crystal & space group & functional & mass-specific isochoric heat capacity at 298 K [J/(g K)] \\
\hline
anhydrous zinc sulfate (ZnSO4) & C2/c & ML-r2SCAN+rVV10 & 0.594 \\
AgBi(SO4)2 & C2/m & ML-r2SCAN+U & 0.411 \\
Ca3YAg8 & Pnnm & ML-r2SCAN meta-GGA & 0.273 \\
Cu2MgSnTe4 & I-42m & ML-r2SCAN meta-GGA & 0.245 \\
Te4BrF7 & P31m & ML-r2SCAN meta-GGA & 0.376 \\
ordered AlSb0.25As0.375P0.375 & P4mm & ML-r2SCAN+rVV10 & 0.448 \\
HfCuGe & F-43m & ML-r2SCAN meta-GGA & 0.226 \\
Ta3Re3N & Fd-3m & ML-r2SCAN meta-GGA & 0.142 \\
CaAg4Te3 & P-1 & ML-r2SCAN+rVV10 & 0.227 \\
Ga3Ag3Hg6Te4S8 & P212121 & ML-r2SCAN meta-GGA & 0.225 \\
NaLi6V8B18F2 & P3m1 & ML-r2SCAN meta-GGA & 0.797 \\
ZnB3O7 & R-3 & ML-r2SCAN+U & 0.766 \\
YCu4Ge2 & P42/mnm & ML-r2SCAN meta-GGA & 0.341 \\
caesium carbonate (Cs2CO3) & C2/m & ML-r2SCAN+rVV10 & 0.341 \\
AgPtRhS4 & P3 & ML-r2SCAN meta-GGA & 0.290 \\
KRuO2(CO3) & P63/mmc & ML-r2SCAN meta-GGA & 0.583 \\